RbCa4Sb3 (P4/mmm), (001) slab
functional: ML-r2SCAN+rVV10
ionization potential: 2.80 eV